Estimated by a model fitted to DFT

When the complex formed by substitutional yttrium on the gallium site and substitutional tantalum on the zinc site in IGZO (InGaZnO4) (P2/m, no. 10) (chemically ordered alloy) is calculated with estimated HSE06 hybrid DFT, the binding energy of the complex for Ta_{Zn}⁺² + Y_{Ga}⁰ -> (Ta_{Zn}–Y_{Ga})⁺² (energy cost of separating the pair) is 0.18 eV.

We ran estimated HSE06 hybrid DFT on the complex formed by lithium in an interstitial position and substitutional carbon on the gallium site in wurtzite gallium nitride (P63mc, no. 186) (remark: shallow levels aren't counted) and found that its E(+2/+1) - E_VBM is 2.86 eV.

When the complex formed by fluorine in an interstitial position and substitutional boron on the gallium site in ZB gallium arsenide is calculated with ML-HSE06 hybrid DFT, the binding energy of the complex for B_{Ga}⁰ + F_{i}⁺¹ -> (B_{Ga}–F_{i})⁺¹ (energy cost of separating the pair) is 0.27 eV.

We ran ML-HSE06 hybrid DFT on the complex formed by sodium in an interstitial position and fluorine in an interstitial position in monoclinic hafnium oxide and found that its binding energy of the complex for F_{i}⁰ + Na_{i}⁺¹ -> (F_{i}–Na_{i})⁺¹ (energy cost of separating the pair) is 0.45 eV.